Surrogate-model predictions

With ML-estimated r²SCAN+rVV10, we obtain for a film of Cu(100) on Fe2O3(0001) (remark: this method failed a lab check: work of separation) an ideal work of separation of 1.9 J/m2.